Formula, Symmetry, Method, Direct absorption at 589 nm [per μm]
Ag1 La3 Se7 Sn1, No. 173, ML-r²SCAN+rVV10 shifted to the HSE06 gap, 0.0
Cl6 Ge1 In1 Y1, No. 163, ML-r²SCAN shifted to the HSE06 gap + SOC, 0.0
Ga4 Nb2 O11, No. 2, ML-r²SCAN shifted to the HSE06 gap, 0.0
C12H8P4S4Zn, No. 15, ML-r²SCAN+rVV10 shifted to the HSE06 gap, 0.0
Ba2 Bi1 O13 Pa1 Ru2 Tm2, No. 2, ML-r²SCAN shifted to the HSE06 gap, 2.3
Ge2 S3 Te1, No. 2, ML-r²SCAN+rVV10 shifted to the HSE06 gap, 0.8
Mg1 O40 Sn16 Zn7, No. 42, ML-r²SCAN shifted to the HSE06 gap, 0.0
AgCuFe2O4, P-6m2, ML-r²SCAN+U shifted to the HSE06 gap, 3.0
Ce1 Cs3 La2 Se6, No. 12, ML-r²SCAN+rVV10 shifted to the HSE06 gap, 0.0
Br3 Cd1 Cl1 Rb2, No. 71, ML-r²SCAN+rVV10 shifted to the HSE06 gap, 0.0
Al6 As2 Cs3 O18 Sb1, No. 8, ML-r²SCAN shifted to the HSE06 gap, 0.0
C8H9CuF8N4Sb, No. 129, ML-r²SCAN+rVV10 shifted to the HSE06 gap, 0.0
F3 Fe3 O12 S2 Se1, No. 57, ML-r²SCAN+U+rVV10 shifted to the HSE06 gap, 0.0
Tl9GaSn2Se9, P4/ncc, ML-r²SCAN+rVV10 shifted to the HSE06 gap, 14.8
SrMgSe2, Cmcm, ML-r²SCAN+rVV10 shifted to the HSE06 gap, 0.0
Ba2 Dy1 Te5 Y1, No. 61, ML-r²SCAN+rVV10 shifted to the HSE06 gap, 0.4
BaSr2Zn2Ni3O8, Pbcn, ML-r²SCAN shifted to the HSE06 gap, 0.0
As1 Ba2 Nb1 O6, No. 59, ML-r²SCAN shifted to the HSE06 gap, 0.0
Ba2 Ge6 O18 Ra3 Sr1, No. 5, ML-r²SCAN shifted to the HSE06 gap, 0.0
F29 Mg1 Mn9 Pb1, No. 1, ML-r²SCAN+U shifted to the HSE06 gap, 0.5
Li4NiRhO6, C2, ML-r²SCAN+U shifted to the HSE06 gap, 28.3
Ag2 Pa1 Po4 Tl2, No. 12, ML-r²SCAN+rVV10 shifted to the HSE06 gap, 13.4
Br5 Pb1 V1, No. 87, ML-r²SCAN+U shifted to the HSE06 gap, 0.2
F12 Fr1 Gd2 Na2 Rb3, No. 115, ML-r²SCAN shifted to the HSE06 gap, 0.0